Machine-learning estimates, not calculations

ML-predicted HSE06 predicts that the (Oᵢ + Al_Hf) complex in baddeleyite-type HfO₂ has a binding energy of the complex (Fermi level in the middle of the gap, energy released on pairing) of 0.03 eV.